ML-r²SCAN+rVV10 shifted to the HSE06 gap predicts that Na₁₂I₃BrO₄ in #186 has a constringence of 20.

ML-r²SCAN+U shifted to the HSE06 gap gives CrMnRbF₆ in #5 a constringence of 58.

ML-r²SCAN+rVV10 shifted to the HSE06 gap gives Rb6Br5Cl in C2/m a constringence of 40.

ML-r²SCAN shifted to the HSE06 gap predicts that Cs2Ce(SbO4)2 in P-3m1 has a constringence of 27.

ML-r²SCAN+rVV10 shifted to the HSE06 gap gives C₁₂H₁₀N₂S₆ in #2 a constringence of 8.

ML-r²SCAN shifted to the HSE06 gap gives SrK₄Ge₃O₉ in #40 a constringence of 49.

ML-r²SCAN+rVV10 shifted to the HSE06 gap predicts that Rb₅ClF₄ in #12 has a constringence of 70.

ML-r²SCAN shifted to the HSE06 gap predicts that cesium pertechnetate in #62 has a constringence of 24.

ML-r²SCAN shifted to the HSE06 gap predicts that Cd₂SrTl₃F₉ in #164 has a constringence of 35.

ML-r²SCAN shifted to the HSE06 gap gives UZnSrO₅ in #15 a constringence of 30.

ML-r²SCAN+U shifted to the HSE06 gap gives V₂CrNaO₇ in #5 a constringence of 16.

ML-r²SCAN shifted to the HSE06 gap predicts that V₃Sr₄Rb₄PO₁₆ in #19 has a constringence of 38.

ML-r²SCAN shifted to the HSE06 gap gives rubidium carbonate in #62 a constringence of 64.

ML-r²SCAN+rVV10 shifted to the HSE06 gap predicts that NaCu(SO4)(OH) in P21/m has a constringence of 39.

ML-r²SCAN shifted to the HSE06 gap gives AcAlH6 in R-3m a constringence of 21.

ML-r²SCAN shifted to the HSE06 gap predicts that PdLi₆Na₂O₆ in #148 has a constringence of 13.

ML-r²SCAN shifted to the HSE06 gap predicts that UBa₂Au₃S₆ in #12 has a constringence of 9.

ML-r²SCAN shifted to the HSE06 gap gives KMgTl₃C₆P₆ in #149 a constringence of 7.

ML-r²SCAN+rVV10 shifted to the HSE06 gap gives NH₄H₂AsO₄ in #19 a constringence of 64.

ML-r²SCAN shifted to the HSE06 gap predicts that erbium disilicate in #96 has a constringence of 68.

ML-r²SCAN shifted to the HSE06 gap gives Al₂Rb₃K₃B₄H₂₄ in #15 a constringence of 44.

ML-r²SCAN+U shifted to the HSE06 gap gives UBaNa₂F₈ in #1 a constringence of 72.

ML-r²SCAN+rVV10 shifted to the HSE06 gap gives C₁₂H₂₀Pb₂O₂S in #4 a constringence of 21.

ML-r²SCAN shifted to the HSE06 gap predicts that InCuGeS₄ in #82 has a constringence of 9.

ML-r²SCAN shifted to the HSE06 gap predicts that WBiFeO₆ in #1 has a constringence of 16.

ML-r²SCAN+rVV10 shifted to the HSE06 gap predicts that phosphorus oxyfluoride in #2 has a constringence of 107.

ML-r²SCAN+rVV10 shifted to the HSE06 gap gives C₁₁H₁₇Br₂CsN₄OS in #2 a constringence of 20.

ML-r²SCAN+rVV10 shifted to the HSE06 gap gives NaHF in #12 a constringence of 82.

ML-r²SCAN shifted to the HSE06 gap gives Zn3OF4 in Cc a constringence of 42.

ML-r²SCAN+rVV10 shifted to the HSE06 gap predicts that Rb₂IF in #129 has a constringence of 34.

ML-r²SCAN+rVV10 shifted to the HSE06 gap gives Sc₈LiRb₇Cs₁₆Cl₄₈ in #2 a constringence of 40.

ML-r²SCAN+rVV10 shifted to the HSE06 gap gives C₁₄H₁₀GeCu₈O₂ in #12 a constringence of 10.